Throughout this document, values are a machine-learned model's estimates of what the named functional would produce, not calculations or measurements. Some random noise has been added.

The estimated r2SCAN+rVV10 data give the relaxed work of separation (impurity left on the energetically preferred surface) for an interface holding 4.3 atoms/nm² of O between Rh(111) and LaAlO3(10-10) (rhombohedral perovskite structure) (remark: this method failed a lab check: a work of adhesion's change between two substrates) as about 1.31 J/m².
Applied to Cr(110) on N-ended tungsten carbide-type TaN(0001) with 4.7e14 atoms/cm² of Cr where the two meet (remark: not checked against measurements), estimated r2SCAN gives the work of separation after relaxation as 2.8 J/m2.
The value we adopt for the estimated r2SCAN+rVV10 relaxed work of separation of the interface between Ir(001) and rutile-type TiO2(100) containing Cl impurities at 1.1e15 cm⁻² (remark: this method failed a lab check: a work of adhesion's change between two substrates) is about 0.72 J/m².
For Ir(111) in contact with A-type sesquioxide-type La2O3(0001) across an interface containing an amount of S equivalent to 0.78 ML (remark: this method failed a lab check: a work of adhesion's change between two substrates), the relaxed work of adhesion at the estimated r2SCAN+rVV10 level of theory is 0.4 J/m2.
Note that the estimated r2SCAN+rVV10 relaxed separation energy per unit area for an interface holding F impurities at 5.8e14 cm⁻² between Cu(111) and N-ended TaN(10-12) (tungsten carbide structure) (remark: this method has passed no lab check, and failed one on pairs that react) is 0.4 J/m2.
The estimated r2SCAN result for the relaxed work of separation of Bi(0001) bonded to bixbyite-type Sc2O3(110) with 5.1e14 atoms/cm² of B in between (remark: not checked against measurements) is 0.3 J/m².
Note that the estimated r2SCAN+rVV10 relaxed separation work (lower of the values for leaving the impurity on the film or on the substrate) for an interface holding 4.1e14 Mn atoms per square centimetre between Sb(0001) and C40-type TaSi2(10-11) (remark: this method has passed no lab check, and failed one on pairs that react) is about 1.5 J/m².
Estimated r2SCAN+rVV10 work of adhesion (energy per area to part the interface into relaxed surfaces, leaving the impurity where the energy is lower) for a film of Ru(0001) on Si3N4(10-10) (β-silicon nitride structure) with 12.5 atoms/nm² of N at the interface (remark: this method failed its lab check): 2.2 J/m2.
Checked the estimated r2SCAN relaxed work of separation (cost per unit area of detaching the film, with the impurity on the more favourable face) for the W(110)/MnP-type PtSi(111) junction incorporating an amount of S equivalent to 1/3 ML (remark: not checked against measurements) and got 1.2 J/m².
Property: relaxed separation work (lower of the values for leaving the impurity on the film or on the substrate); system: HfO2(-111) (baddeleyite structure) covered first with B at 0.91 monolayer coverage and then with Ta(110) (remark: this method failed a lab check: a work of adhesion's change between two substrates); estimated r2SCAN+rVV10 value: 0.6 J/m².
